Surrogate-model predictions (not first-principles results):

amorphous Pb70Cu30 oxide
functional: ML-r2SCAN
remark: a learned potential made the glass
static k value: 18.4

amorphous Zn59Bi41 oxynitride with 29% N
functional: ML-r2SCAN
remark: a learned potential made the glass
static k value: 20.3

90Ta2O5-10Li2O glass (mol%)
functional: ML-r2SCAN
remark: a learned potential made the glass
static k value: 19.0

46.6In2O3-22.9Ga2O3-30.5SiO2 glass (mol%)
functional: ML-r2SCAN
remark: a learned potential made the glass
static k value: 12.4

Sr21Nb48N24O7 glass (ρ = 2.206 g/cm³)
functional: ML-r2SCAN
remark: a learned potential made the glass
static k value: 15.0

amorphous In24Ge9Sb9Se58
functional: ML-r2SCAN
remark: a learned potential made the glass
static k value: 20.6

37.6Li2O-23.1La2O3-29.1GeO2-10.3In2O3 glass (mol%)
functional: ML-r2SCAN
remark: a learned potential made the glass
static k value: 15.2

Al0.58Si0.24Hf0.18O1.14N0.38 glass
functional: ML-r2SCAN
remark: a learned potential made the glass
static k value: 10.2